Estimates for ideal, clean interfaces

Fm3̄m Li₃Sb(111)/P4/nmm BiOI(001) stack by ML-predicted r²SCAN+rVV10 -> W_sep 0.46 J/m2
Pnma PdSi(101)/P6₃/mmc InGaO₃(0001) stack by ML-predicted r²SCAN+rVV10 (remark: this method failed a lab check: work of separation) -> W_sep 1.23 J/m2
Fm3̄m TaN(100)/P3̄m1 Ni₂In₃(011̄1) stack by ML-predicted r²SCAN+rVV10 -> W_sep 1.74 J/m2
Fm3̄m ThGe(100)/I4̄2m Cu₂CdSiTe₄(001) stack by ML-predicted r²SCAN+rVV10 (remark: this method failed a lab check: work of separation) -> W_sep 1.22 J/m2
Pbam Y₄C₅(100)/P6₃/mmc CrSb(101̄0) stack by ML-predicted r²SCAN+rVV10 -> W_sep 1.24 J/m2
Pna2₁ BeSiN₂(010)/P2₁/m TiS₃(101̄) stack by ML-predicted r²SCAN+rVV10 -> W_sep 0.39 J/m2
Fd3̄m Pd₁₃Te₃(111)/P6₃/mmc AlTi₄N₃(0001) stack by ML-predicted r²SCAN+rVV10 -> W_sep 4.34 J/m2
P4̄m2 Si₃Ge(110) [diamond structure (100)]/I4̄ Cu₂ZnSnS₄(001) stack by ML-predicted r²SCAN+rVV10 -> W_sep 2.01 J/m2
Pm3̄m LaZn(110)/I4/mmm Mn₂Au(110) stack by ML-predicted r²SCAN+rVV10 -> W_sep 2.25 J/m2
P42/mnm CoF2(110) on I4/mmm Na4OI2(001) by ML-predicted r²SCAN+rVV10 -> W_sep 0.46 J/m2
Cmcm NbB(001)/C2/m TaAs₂(101̄) stack by ML-predicted r²SCAN+rVV10 -> W_sep 2.68 J/m2
Pnma ZrGe(010) on Fm-3m Rh(100) by ML-predicted r²SCAN+rVV10 -> W_sep 4.44 J/m2
Pm3̄m Cu₃Au(111)/P6/mmm HfB₂(101̄1) stack by ML-predicted r²SCAN+rVV10 -> W_sep 3.21 J/m2
Pm3̄m Pd₃Sn(111)/Fm3̄m Ag(111) stack by ML-predicted r²SCAN+rVV10 -> W_sep 2.61 J/m2
P6₃/mmc Tb(0001)/I4/mmm La₂BiO₂(101) stack by ML-predicted r²SCAN+rVV10 -> W_sep 2.14 J/m2
I4/mmm Na₂HgO₂(110)/F4̄3m HoAuSn(110) stack by ML-predicted r²SCAN+rVV10 -> W_sep 1.43 J/m2
R3̄m Ca₂PI(0001)/P3̄m1 SrMg₂Bi₂(0001) stack by ML-predicted r²SCAN+rVV10 -> W_sep 0.22 J/m2
Pm3̄m LaMg(100)/C222₁ BaNb₂O₆(001) stack by ML-predicted r²SCAN+rVV10 (remark: this method failed a lab check: work of separation) -> W_sep 2.59 J/m2
Pm3̄n Mo₃Ga(110)/I4₁/a SrMoO₄(112) stack by ML-predicted r²SCAN+rVV10 (remark: this method failed a lab check: work of separation) -> W_sep 1.5 J/m2
Cd(0001) on OsO2(101) (rutile structure) by ML-predicted r²SCAN+rVV10 (remark: this method has passed no lab check, and failed one on pairs that react) -> W_sep 1.16 J/m2
P2₁/c La₂SiO₅(100)/Fm3̄m NaF(100) stack by ML-predicted r²SCAN+rVV10 -> W_sep 0.74 J/m2
Cmcm ZrGe2(001) on P63/mcm Sc5Ge3(10-10) by ML-predicted r²SCAN+rVV10 -> W_sep 2.61 J/m2
P4/mmm FePd(101)/P6₂22 NbSi₂(101̄0) stack by ML-predicted r²SCAN+rVV10 -> W_sep 3.66 J/m2
I4̄ ZnGa₂Te₄(100)/C2/m Ga₄GeO₈(001) stack by ML-predicted r²SCAN+rVV10 -> W_sep 0.26 J/m2
Fm3̄m ScSe(100)/Fd3̄m Si(100) stack by ML-predicted r²SCAN+rVV10 (remark: this method failed a lab check: work of separation) -> W_sep 2.08 J/m2
P6/mmm YSi₂(112̄0)/I4/mmm Dy₂O₂Te(102) stack by ML-predicted r²SCAN+rVV10 (remark: this method failed a lab check: work of separation) -> W_sep 1.1 J/m2
Pnma Sr₂Si(001)/Fm3̄m KF(100) stack by ML-predicted r²SCAN+rVV10 -> W_sep 0.36 J/m2
C2/m Ta2Te3(20-1) on P6/mmm LaCu2(10-11) by ML-predicted r²SCAN+rVV10 -> W_sep 1.16 J/m2
I4/mcm Zr2Si(001) on Cmcm TaB(010) by ML-predicted r²SCAN+rVV10 -> W_sep 5.35 J/m2
Pm3̄m Pd₃Sn(110)/Fm3̄m CaSe(100) stack by ML-predicted r²SCAN+rVV10 (remark: this method failed a lab check: work of separation) -> W_sep 1.37 J/m2
I4₁/amd YVO₄(110)/F4̄3m CuI(110) stack by ML-predicted r²SCAN+rVV10 -> W_sep 0.31 J/m2
I4/mmm Gd₂BiO₂(001)/I4̄2d AgAlSe₂(101) stack by ML-predicted r²SCAN+rVV10 (remark: this method failed a lab check: work of separation) -> W_sep 1.91 J/m2